Machine-learning estimates, not calculations

At the ML-predicted r²SCAN+rVV10 level, the V2GaC (0001) (P63/mmc)/YSi2 (10-11) (P6/mmm) interface shows a work of separation of 3.7 J/m². According to ML-predicted r²SCAN+rVV10, La (001) on a WO3 (010) substrate (remark: this method failed a lab check: a work of adhesion's change between two substrates) has a work of separation of 3.3 J/m². According to ML-predicted r²SCAN+rVV10, Sb (0001) on a LaPO4 (001) substrate (remark: this method failed a lab check: a work of adhesion's change between two substrates) has a work of separation of 0.3 J/m². According to ML-predicted r²SCAN+rVV10, the TiSe (10-10) (P63/mmc)/LuTaO4 (11-1) (P2/c) interface (remark: this method failed a lab check: work of separation) has a work of separation of 1 J/m². According to ML-predicted r²SCAN+rVV10, the Na2Te (111) (Fm-3m)/RuAs2 (101) (Pnnm) interface has a work of separation of 0.6 J/m². At the ML-predicted r²SCAN+rVV10 level, the Ag (111) (Fm-3m)/YGe (001) (Cmcm) interface shows a work of separation of 1.7 J/m². At the ML-predicted r²SCAN+rVV10 level, the FePt (101) (P4/mmm)/InSe (0001) (P63/mmc) interface (remark: this method failed a lab check: work of separation) shows a work of separation of 0.7 J/m². According to ML-predicted r²SCAN+rVV10, the Ta2C (10-10) (P-3m1)/SrCaSi (101) (Pnma) interface (remark: this method failed a lab check: work of separation) has a work of separation of 2.6 J/m². According to ML-predicted r²SCAN+rVV10, the Cd (10-10) (P63/mmc)/ScAl3 (110) (Pm-3m) interface has a work of separation of 1.9 J/m². At the ML-predicted r²SCAN+rVV10 level, P6/mmm VB2(10-11) on I4/mcm Cr5B3(112) shows a work of separation of 4.7 J/m². At the ML-predicted r²SCAN+rVV10 level, Fm-3m NbN(100) on Fm-3m K2PdCl6(100) (remark: this method failed a lab check: work of separation) shows a work of separation of 0.6 J/m². At the ML-predicted r²SCAN+rVV10 level, the B13C2 (01-12) (R-3m)/Pd (111) (Fm-3m) interface shows a work of separation of 4.2 J/m².